## C2/m Hf2Te(001) on F-43m GaN(110)
ML-r²SCAN+rVV10 results
remark: this method failed a lab check
work of separation: 1.49 J/m²

## LaRu4B (P6/mmm)
ML-r²SCAN, quasi-harmonic to first order results
mean linear thermal expansion at 300 K by r2SCAN: 8.4 10⁻⁶/K

## Ag2S5 (C2)
ML-hybrid DFT (HSE06) results
electronic permittivity: 6.46

## VCrSi4 (C2/m)
ML-DFT (r2SCAN) results
formation energy: -0.29 eV per atom

## BiNbO3(100) surface (P21)
ML-r²SCAN+rVV10 results
work function: 3.84 eV

## Nb2O5(100) with a RuP2(010) overlayer
ML-r²SCAN+rVV10 with HSE06 band edges results
valence offset (film less substrate): 2.62 eV

## AuAl3B5 (P-6m2)
ML-DFT (r2SCAN) results
predicted band gap: 0.00 eV

## Cd2O3(100) [P21/c] with a Sc2O3(110) overlayer
ML-r²SCAN+rVV10 with HSE06 band edges results
valence offset (film less substrate): -0.58 eV

## ZrAlGa2Co4 (Pmna)
ML-r²SCAN, quasi-harmonic to first order results
mean linear thermal expansion at 300 K by r2SCAN: 10.7 10⁻⁶/K

## HfNF (I41md)
ML-DFT (r2SCAN) results
electron effective mass: 0.58 electron masses

## LaYGaN3 (C2/c)
ML-DFT (r2SCAN) results
static dielectric constant: 33.1

## SrZn2IrSn (I4mm)
ML-DFT (r2SCAN) results
bulk modulus: 76 GPa